Machine-learning estimates, not calculations

film of Cmcm zirconium disilicide (010) on P6₃mc molybdenum mononitride (10-10) | ML-r2SCAN+rVV10 | work per unit area to separate the interface into two free surfaces 3.4 J m-2
film of Pm-3m LaPb₃ (111) on P-3m1 Hf₂N₂S (0001) | ML-r2SCAN+rVV10 (remark: this method failed a lab check: work of separation) | work per unit area to separate the interface into two free surfaces 1.2 J m-2
film of I4/mmm calcium peroxide (001) on P2₁/c zirconia (11-1) | ML-r2SCAN+rVV10 | work per unit area to separate the interface into two free surfaces 0.9 J m-2
I-42m Ag2BaGeS4(001) on P4/nmm LiOH(001) | ML-r2SCAN+rVV10 | work per unit area to separate the interface into two free surfaces 0.3 J m-2
film of Im-3m tantalum (100) on P6₁ indium(III) selenide (10-10) | ML-r2SCAN+rVV10 (remark: this method failed a lab check: work of separation) | work per unit area to separate the interface into two free surfaces 2.8 J m-2
film of P2₁/c molybdenum dioxide (10-1) on C2/m Pt₃Si (11-1) | ML-r2SCAN+rVV10 | work per unit area to separate the interface into two free surfaces 2 J m-2
film of Fm-3m protactinium nitride (100) on P-4m2 AlInAs₂ (100) [zincblende (110)] | ML-r2SCAN+rVV10 (remark: this method failed a lab check: work of separation) | work per unit area to separate the interface into two free surfaces 1.5 J m-2
film of P6₃/mmc titanium monoselenide (10-10) on P6₃/mmc rhenium (10-10) | ML-r2SCAN+rVV10 | work per unit area to separate the interface into two free surfaces 3.1 J m-2